Output of a DFT surrogate for known or invented materials (not first-principles results):

Crystal; Space group; System; Functional; Remark; Result
Ba3NiO4; Pbam; Ni and Ba on each other's sites, charge: 0; ML-r²SCAN+U; -; swap energy ΔE_swap for two nearby atoms 3.39 eV
molybdenum mononitride (10-10) (P6_3mc) deposited on Cu2HgSiTe4(001) (I-42m); -; -; ML-r²SCAN+rVV10 with HSE06 band edges; this method failed a lab check; φBn 0.26 eV
HfMo2(110) (Fd-3m) deposited on CaZn2P2(10-11) (P-3m1); -; -; ML-r²SCAN+rVV10; this method failed a lab check; ideal work of separation 2.53 J/m²
rhombohedral Na3Sc3RhO8; R-3m; -; ML-PBE0; without LO-TO splitting; ω_max(Γ) 605 cm⁻¹
monoclinic SrSn3(PO4)4; P2_1; -; ML-r²SCANh; without LO-TO splitting; ω_max(Γ) 1233 cm⁻¹
silicon lanthanum magnesium oxide glass (La/(Si+La+Mg) = 0.31, Mg/(Si+La+Mg) = 0.09); -; -; ML-r²SCAN+rVV10; a learned potential made the glass; mass density ρm 3.90 g/cm3
K6ZnO4; P63mc; (11-20) surface; ML-DFT (r2SCAN); -; surface energy γ 0.35 J/m²
tetragonal K2Cu4O3(001) surface; I-4; from the bulk band edges; ML-r²SCAN+U; -; ionization potential 3.41 eV